Task: estimate the ML-r²SCAN with HSE06 band edges result for the YH$_{2}$/Si(100) interface (remark: this method failed a lab check).
Answer: n-type Schottky barrier 0.08 eV

Q: What does ML-r²SCAN with HSE06 band edges give for the YB$_{2}$/Si(100) interface, with Ca segregated at the interface (remark: this method failed a lab check)?
A: The n-type Schottky barrier is 0.28 eV.